Surrogate-model predictions

Si-terminated Mo5Si3(110) with a CuAu(101) overlayer by ML-estimated r²SCAN+rVV10 (remark: this method has passed no lab check, and failed one on pairs that react) → W_sep 2.6 J m⁻²
cubic Na2Se(110) on top of tetragonal K2PtCl4(001) by ML-estimated r²SCAN+rVV10 → W_sep 0.2 J m⁻²
cubic Mo3Si(110) on top of hexagonal Nb3S4(10-10) by ML-estimated r²SCAN+rVV10 → W_sep 2.6 J m⁻²
B2 TlCl(110) on top of skutterudite IrSb3(110) by ML-estimated r²SCAN+rVV10 → W_sep 0.6 J m⁻²
Pm-3n Mo3Si(100) on I4/mmm Gd2BiO2(001) by ML-estimated r²SCAN+rVV10 → W_sep 2.9 J m⁻²
tetragonal Zr5Te4(110) on top of tetragonal CoPt(100) by ML-estimated r²SCAN+rVV10 → W_sep 2.5 J m⁻²
tetragonal Tb2O2Te(103) on top of orthorhombic Li2PdO2(011) by ML-estimated r²SCAN+rVV10 → W_sep 1 J m⁻²
cubic PbSe(111) on top of cubic InAs(111)A by ML-estimated r²SCAN+rVV10 → W_sep 0.7 J m⁻²
tungsten carbide-structured TaN(10−10) with a TiAl(101) overlayer by ML-estimated r²SCAN+rVV10 (remark: this method has passed no lab check, and failed one on pairs that react) → W_sep 3 J m⁻²
orthorhombic SrN6(113) on top of orthorhombic InGaN2(100) [wurtzite (11-20)] by ML-estimated r²SCAN+rVV10 → W_sep 0.7 J m⁻²
Pm-3m CsAu(110) on P212121 BaSiO3(001) by ML-estimated r²SCAN+rVV10 → W_sep 0.5 J m⁻²
tetragonal FeNi(100) on top of tetragonal W2B(001) by ML-estimated r²SCAN+rVV10 → W_sep 4.9 J m⁻²
I41/a CaMoO4(112) on P63mc CdS(11-20) by ML-estimated r²SCAN+rVV10 → W_sep 0.7 J m⁻²
face-centered cubic Pd(100) on top of orthorhombic BeSiN2(100) by ML-estimated r²SCAN+rVV10 (remark: this method failed a lab check: work of separation) → W_sep 2.8 J m⁻²
cubic TiN(100) on top of cubic ScSb(100) by ML-estimated r²SCAN+rVV10 → W_sep 1.1 J m⁻²
cubic BaMoO3(110) on top of tetragonal NbAs(001) by ML-estimated r²SCAN+rVV10 → W_sep 2.7 J m⁻²
face-centered cubic Pt(111) on top of monoclinic NiPS3(001) by ML-estimated r²SCAN+rVV10 (remark: this method failed a lab check: work of separation) → W_sep 1.4 J m⁻²
face-centered cubic Pd(110) on top of cubic La2O3(110) by ML-estimated r²SCAN+rVV10 (remark: this method failed a lab check: work of separation) → W_sep 1.8 J m⁻²
rhombohedral PdCoO2(0001) on top of Co2Si-type Ni2Ge(100) by ML-estimated r²SCAN+rVV10 → W_sep 4.1 J m⁻²
CaMoO4(001) with an AgMg(110) overlayer by ML-estimated r²SCAN+rVV10 (remark: this method failed a lab check: a work of adhesion's change between two substrates) → W_sep 0.7 J m⁻²
tetragonal Ba3SiO5(001) on top of cubic Lu2Ti2O7(100) by ML-estimated r²SCAN+rVV10 → W_sep 1.4 J m⁻²
Pn-3m Cu2O(110) on F-43m ZnTe(100) by ML-estimated r²SCAN+rVV10 → W_sep 1.5 J m⁻²
tetragonal CuAu(001) on top of tetragonal CdSnAs2(110) by ML-estimated r²SCAN+rVV10 (remark: this method failed a lab check: work of separation) → W_sep 2 J m⁻²
orthorhombic Rb2PtS2(001) on top of cubic SrF2(111) by ML-estimated r²SCAN+rVV10 → W_sep 0.3 J m⁻²
cubic HfC(100) on top of β-Co(111) by ML-estimated r²SCAN+rVV10 → W_sep 2.9 J m⁻²
B1 NdTe(100) on top of cubic NdSe(100) by ML-estimated r²SCAN+rVV10 → W_sep 0.8 J m⁻²
tetragonal zirconia-structured HfO2(001) with a Li(110) overlayer by ML-estimated r²SCAN+rVV10 (remark: this method failed a lab check: a work of adhesion's change between two substrates) → W_sep 1.4 J m⁻²
P6422 TaSi2(0001) on I4/mmm NbPd3(112) by ML-estimated r²SCAN+rVV10 → W_sep 4.4 J m⁻²
CsCl-type TbMg(111) on top of tetragonal Mn3Ga(001) by ML-estimated r²SCAN+rVV10 → W_sep 2.4 J m⁻²
Pmc21 AlInN2(010) [wurtzite (10-10)] on P2/c InTaO4(010) by ML-estimated r²SCAN+rVV10 → W_sep 2.3 J m⁻²
hexagonal Hf(10-11) on top of rhombohedral SbI3(0001) by ML-estimated r²SCAN+rVV10 (remark: this method failed a lab check: work of separation) → W_sep 1.7 J m⁻²
R-3m RbLuSe2(10-14) on I4/mmm La2O2Te(103) by ML-estimated r²SCAN+rVV10 → W_sep 1.1 J m⁻²